# Machine-learning estimates for possibly hypothetical materials

Within ML-r²SCAN, the Au-Zr-In compound Au<sub>2</sub>ZrIn in Fm-3m is found to have a DOS-weighted average phonon frequency ω<sub>av</sub> of 95 1/cm.
Within ML-r²SCAN, B3 H12 K1 Sr1 in Pna2<sub>1</sub> is found to have a DOS-weighted average phonon frequency ω<sub>av</sub> of 1038 1/cm.
Within ML-r2SCAN+U, the cesium rubidium molybdenum fluoride Cs2RbMo3F12 in R-3m is found to have a DOS-weighted average phonon frequency ω<sub>av</sub> of 232 1/cm.
Within ML-r2SCAN+rVV10, Ca3 O12 Sb2 Tl4 in P-1 is found to have a DOS-weighted average phonon frequency ω<sub>av</sub> of 289 1/cm.
Within ML-r²SCAN, the strontium silver gold oxide Sr<sub>2</sub>AgAuO<sub>4</sub> in C2/m is found to have a DOS-weighted average phonon frequency ω<sub>av</sub> of 255 1/cm.
Within ML-r2SCAN+U, the lanthanum nickel ruthenium oxide La2NiRuO6 in P2_1/c is found to have a DOS-weighted average phonon frequency ω<sub>av</sub> of 301 1/cm.
ZrKTe in P4/nmm was studied in ML-r²SCAN, where its DOS-weighted average phonon frequency ω<sub>av</sub> equals 121 1/cm.
Within ML-r2SCAN+rVV10, Mg5 O1 Se4 in P2<sub>1</sub>/c is found to have a DOS-weighted average phonon frequency ω<sub>av</sub> of 207 1/cm.
Within ML-r²SCAN, Ba7 Gd6 O18 Sn1 in R-3 is found to have a DOS-weighted average phonon frequency ω<sub>av</sub> of 244 1/cm.
Within ML-r²SCAN, the scandium silver germanide ScAgGe in P-62m is found to have a DOS-weighted average phonon frequency ω<sub>av</sub> of 154 1/cm.
Within ML-r2SCAN+U, the cobalt zirconium tin oxide Co<sub>2</sub>ZrSnO<sub>6</sub> in R3 is found to have a DOS-weighted average phonon frequency ω<sub>av</sub> of 345 1/cm.
Within ML-r2SCAN+rVV10, Hg2 Se1 Sr1 Te2 in Cmc2<sub>1</sub> is found to have a DOS-weighted average phonon frequency ω<sub>av</sub> of 89 1/cm.